1. Cs2TaSeBr5 (I4mm): ML-r²SCAN with spin–orbit coupling energy separation of the spin-split valence bands 0.0 meV
2. BiGaNi2Ti2 (I-42d): ML-r²SCAN with spin–orbit coupling energy separation of the spin-split valence bands 0.0 meV
3. F3I7Li4Si3 (P1): ML-r²SCAN with spin–orbit coupling energy separation of the spin-split valence bands 10.6 meV
4. KLiBe2As2 (Pbcm): ML-r²SCAN with spin–orbit coupling energy separation of the spin-split valence bands 0.0 meV
5. Cd2O2SeSr2Te (P3m1): ML-r²SCAN with spin–orbit coupling energy separation of the spin-split valence bands 0.0 meV
6. K4O6TiZr (I-42m): ML-r²SCAN with spin–orbit coupling energy separation of the spin-split valence bands 0.0 meV
7. Cl2Cs2O26P3Rb6V3 (P21): ML-r²SCAN with spin–orbit coupling energy separation of the spin-split valence bands 0.1 meV
8. O4RaW (Cmcm): ML-r²SCAN with spin–orbit coupling energy separation of the spin-split valence bands 0.0 meV
9. BrC13FeN2O3P11 (P21): ML-r²SCAN with spin–orbit coupling energy separation of the spin-split valence bands 0.3 meV
10. Mg4O12V2Zn3 (C2/c): ML-r²SCAN with spin–orbit coupling energy separation of the spin-split valence bands 0.0 meV
11. C24H30Cl2Li6Pd (P21/m): ML-r²SCAN with spin–orbit coupling energy separation of the spin-split valence bands 0.0 meV
12. Mg8Sc2PaP3N6 (P2): ML-r²SCAN with spin–orbit coupling energy separation of the spin-split valence bands 0.1 meV
13. Cs2Bi2SeS3 (P3m1): ML-r²SCAN with spin–orbit coupling energy separation of the spin-split valence bands 22.7 meV
14. C12H11RhBrN3O (P-1): ML-r²SCAN with spin–orbit coupling energy separation of the spin-split valence bands 0.0 meV
15. Au2CsKO2 (Amm2): ML-r²SCAN with spin–orbit coupling energy separation of the spin-split valence bands 0.0 meV
16. Fr2Ti(BiO3)2 (R-3m): ML-r²SCAN with spin–orbit coupling energy separation of the spin-split valence bands 0.0 meV